ferroelectric orthorhombic ZrO2 (100) on α-Pt2Si (112)
functional: ML-r²SCAN+rVV10
remark: this method failed a lab check
W_sep: 1.38 J/m^2